Predictions of a model fitted to DFT for possibly hypothetical materials:

Within ML-r2SCAN, quasi-harmonic to first order, MgAl<sub>2</sub>S<sub>4</sub> (magnesium thioaluminate) (I-4, #82) is found to have a direction-averaged linear expansion coefficient α<sub>L</sub>(300 K) computed with the r2SCAN functional of 6.4 ppm/°C.
Within ML-r2SCAN+rVV10 with HSE06 band edges, I41md NbAs(001) on P-4m2 InGaAs2(100) [zincblende (110)] (remark: this method failed a lab check) is found to have an n-type barrier height of 0.16 eV.
BaZn<sub>2</sub>As<sub>2</sub>(001) surface (Pnma, #62) was studied in ML-DFT (r2SCAN), where its ionization potential (IP) equals 3.64 eV.
Within ML-r2SCAN with HSE06's shift, Hf<sub>0.59</sub>Al<sub>0.27</sub>La<sub>0.14</sub>O<sub>1.79</sub> glass (remark: a learned potential made the glass; this method failed a lab check) is found to have a predicted Tauc gap energy E<sub>T</sub> of 5.65 eV.
Within ML-r2SCANh, YNdMo<sub>2</sub>N<sub>6</sub> (Pc, #7) is found to have a static dielectric constant of 39.5.
the crystalline WZrC<sub>2</sub>/a-HfSiO<sub>4</sub> interface, with 7 interfacial O atoms per nm² was studied in ML-DFT (r2SCAN) (remark: a learned potential made the glass), where its unrelaxed work of separation equals 1.39 J m⁻².
VSe<sub>3</sub> in bilayer form was studied in ML-r2SCAN+rVV10 (remark: this method failed a lab check), where its work of separation W<sub>sep</sub> equals 0.369 J m⁻².
Within an ML model of a dielectric-dependent hybrid + spin-orbit coupling, the PbTiO<sub>3</sub>/Ca<sub>x</sub>Pb<sub>1−x</sub>ZrO<sub>3</sub> (x = 0.5) heterojunction, (001) orientation, at the in-plane lattice constant of SrTiO<sub>3</sub> (remark: this method failed a lab check) is found to have a valence-band offset (first layer minus the second layer) of -0.07 eV.
Within ML-r2SCAN with HSE06 band edges, the interface between Y<sub>3</sub>Si<sub>5</sub> and ZnO(000-1) (remark: this method failed a lab check) is found to have an n-type barrier height of -0.21 eV.
Within ML-r2SCAN+rVV10 with HSE06 band edges, LiO(10-10) deposited on NaH(100) is found to have a valence-band offset (film minus the substrate) of -0.20 eV.
A dilute Mn solute in Na (Fm-3m) was studied in ML-DFT (r2SCAN), where its heat of solution ΔH<sub>sol</sub> from the pure element equals 0.99 eV.
Within ML-r2SCAN with HSE06's shift, Si<sub>0.44</sub>Te<sub>0.44</sub>S<sub>0.12</sub> glass (remark: a learned potential made the glass; this method failed a lab check) is found to have a predicted Tauc gap energy E<sub>T</sub> of 1.34 eV.
the interface between NiB and BP(001) was studied in ML-r2SCAN with HSE06 band edges (remark: this method failed a lab check), where its n-type barrier height equals 1.25 eV.
Within ML-hybrid DFT (HSE06), N on S's site in Ge8Se7S (P-1) (remark: further charges may be stable) is found to have a (-/0) CTL above the VBM of 0.14 eV.
Within ML-r2SCAN+rVV10, the (10-11) surface of Tl2S2 (P-62m) is found to have an E<sub>surf</sub> of 0.34 J m⁻².
Within ML-G0W0 with spin-orbit coupling, LaAgO (P4/nmm, #129) is found to have a predicted band gap of 0.35 eV.
Cs<sub>3</sub>AlSe<sub>2</sub>O<sub>2</sub> (P-3m1, #164) (temperature: 300) was studied in ML-r2SCAN+rVV10, where its κ<sub>L</sub> (avg., isotopically pure, 300 K, r2SCAN-BTE) equals 0.73 W m⁻¹ K⁻¹.
Within ML-r2SCAN+rVV10 with HSE06 band edges, Mo<sub>2</sub>GaC(0001) on CaMg<sub>2</sub>Sb<sub>2</sub>(0001) (remark: this method failed a lab check) is found to have an n-type barrier height of 0.15 eV.
Within ML-r2SCAN+rVV10 with HSE06 band edges, ZrGe<sub>2</sub>(001) on Li<sub>2</sub>O(111), fit 2 (remark: this method failed a lab check) is found to have an n-type barrier height of 4.15 eV.
Li<sub>3</sub>Ag<sub>3</sub>Cr<sub>2</sub>O<sub>6</sub>F<sub>6</sub> (P-1, #2) was studied in ML-DFT (r2SCAN) (remark: without LO-TO splitting), where its maximum zone-center phonon frequency (no LO-TO splitting) equals 953 1/cm.
Within ML-r2SCAN+rVV10, tungsten calcium oxynitride glass (W<sub>0.96</sub>Ca<sub>0.04</sub>O<sub>1.878</sub>N<sub>0.695</sub>) (remark: a learned potential made the glass) is found to have an energy of formation ΔE<sub>f</sub> of -1.88 eV atom⁻¹.
Te<sub>0.67</sub>Al<sub>0.23</sub>Ta<sub>0.1</sub>O<sub>1.93</sub> glass was studied in ML-r2SCAN with HSE06's shift (remark: a learned potential made the glass; this method failed a lab check), where its predicted Tauc gap energy E<sub>T</sub> equals 3.79 eV.
Within ML-DFT (r2SCAN), Na<sub>2</sub>Y<sub>4</sub>Al<sub>14</sub>SiC<sub>14</sub> (C2/m, #12) is found to have a B<sub>0</sub> of 133 GPa.
Mg<sub>Cu</sub> in Cu<sub>2</sub>ZnSnSe<sub>4</sub> (CZTSe) (I-4, #82) was studied in ML-r2SCAN with HSE06 band edges (remark: further charges may be stable), where its (0/+) CTL above the VBM equals 0.80 eV.
Within ML-DFT (r2SCAN), the (001) surface of ErSbO4 (I41/a) (remark: 4f levels left out) is found to have an ionization potential (IP) of 7.62 eV.
Within ML-DFT (r2SCAN), Sc<sub>0.48</sub>Si<sub>0.38</sub>Al<sub>0.14</sub>O<sub>1.69</sub> glass (remark: a learned potential made the glass) is found to have a per-atom formation energy of -3.29 eV atom⁻¹.
Within ML-DFT (r2SCAN), Ba<sub>3</sub>Zn<sub>2</sub>Pt<sub>6</sub>W<sub>14</sub>Au<sub>3</sub>(211) surface (Pn-3m, #224) is found to have a work function of 3.61 eV.
BaNb<sub>4</sub>O<sub>6</sub>(001) on Cu<sub>2</sub>ZnSiS<sub>4</sub>(010) was studied in ML-r2SCAN+rVV10 with HSE06 band edges (remark: this method failed a lab check), where its n-type barrier height equals 0.43 eV.
AcB<sub>3</sub>O<sub>6</sub> (P1, #1) was studied in ML-DFT (r2SCAN), where its effective mass of a hole (m*<sub>h</sub>) equals 3.06 m_0.
P63/mmc AuSn(10-11) on I-43d Sc4C3(110) was studied in ML-r2SCAN+rVV10 with HSE06 band edges (remark: this method failed a lab check), where its n-type barrier height equals 0.84 eV.
Within ML-DFT (r2SCAN), Rb2GeOSeS (Pnma) (remark: without LO-TO splitting) is found to have a maximum zone-center phonon frequency (no LO-TO splitting) of 792 1/cm.
Hg<sub>4</sub>TeSe<sub>2</sub>O(102) surface (I-42m, #121) was studied in ML-r2SCAN+rVV10, where its E<sub>surf</sub> equals 0.29 J m⁻².